Approximate values from a learned model (not first-principles results).

formula; space group; functional; spin polarization P of the electric current [%]
Pb3Cr8SnS16; R3m; ML-r2SCAN meta-GGA; 75
molybdenum nickel phosphide (MoNi₄P); P4/nmm; ML-r2SCAN meta-GGA; 12
cadmium nickel germanide (Cd₂Ni₅Ge); Pbam; ML-r2SCAN meta-GGA; 23
yttrium cobalt carbide (Y₂Co₁₇C₃); R3̄m; ML-r2SCAN meta-GGA; 60
MnNi₂Cu intermetallic; P4/mmm; ML-r2SCAN meta-GGA; 56
Cu₂Zr₂La₂K₂Te₁₁; P6₃mc; ML-r2SCAN+rVV10; -6
ZrNb₂Mn₉ intermetallic; R3̄m; ML-r2SCAN meta-GGA; 3
CrMnNiGa intermetallic; F4̄3m; ML-r2SCAN meta-GGA; 69
VMn₄Mg₃ intermetallic; P4/mmm; ML-r2SCAN meta-GGA; 64
InFe5Pt6; Cmmm; ML-r2SCAN meta-GGA; 57
MoPd₂₅Sn₆ intermetallic; Pm3̄m; ML-r2SCAN meta-GGA; 6
Mn₂AlRu₂W intermetallic; P4/mmm; ML-r2SCAN meta-GGA; -3
Ca₅Al₂Mn intermetallic; I4/mcm; ML-r2SCAN meta-GGA; 2
Bi3Ru3O11; Pn-3; ML-r2SCAN meta-GGA; -1
thorium manganese iron germanide (Th₂Mn₃FeGe₄); P4̄m2; ML-r2SCAN meta-GGA; 7
Rb2CoScS4; Fddd; ML-r2SCAN+rVV10; 32